Estimates, from a fitted model

Columns: ML-estimated formation enthalpy [eV/atom]; ML-estimated highest phonon frequency [cm⁻¹]
MnNiRuO4: -1.5, 673
scandium(I) fluoride (ScF): -2.8, 391
MnF4: -2.3, 692
CoS$_{0.8188}$Se$_{0.0712}$: -0.49, 377
BBr$_7$Pb$_2$: -0.8, 561
Ir$_3$Sm$_7$: -0.62, 151
Ca$_{0.9}$Sn$_{0.1}$Ag$_2$Se$_2$: -0.9, 201
Nb$_2$Si$_{0.6}$Ge$_{0.4}$Te$_4$: -0.57, 396
In$_5$O$_9$: -1.8, 660
I$_6$NaRb$_2$Y: -1.7, 173
Br$_6$CeNaRb$_2$: -2.1, 189
EuO2: -2.9, 522
H$_2$NaO$_3$P: -1.8, 2231
calcium sulphite (CaSO$_3$): -2.4, 1032
Cl$_3$La$_4$NSe$_3$ [#186]: -2.4, 426
BrHgNaO$_3$: -0.67, 681
As$_6$Fe: -0.12, 311
BaH$_6$HfO$_6$: -2.0, 3499
BaInOsP$_2$Rh$_2$: -0.72, 378
CdLa$_2$O$_4$: -3.0, 552
Ba$_5$P$_3$: -1.1, 223
HfY$_2$: -0.05, 140
Mn2Zn [P63/mmc]: -0.08, 268
Br$_6$Cs$_2$NaV [#225]: -1.7, 240
F$_7$NbRb$_2$: -3.3, 661
BeGa$_2$Se$_4$: -0.8, 465
BrSSc: -2.1, 357
Be$_3$S$_2$: -0.8, 691
Cu$_2$Pd: -0.11, 235
Ba$_2$TbNb$_{0.99}$Ta$_{0.01}$Ce$_{0.018}$O$_{6.036}$: -3.4, 807
C$_2$V$_3$: -0.58, 711
LiGe3: -0.12, 339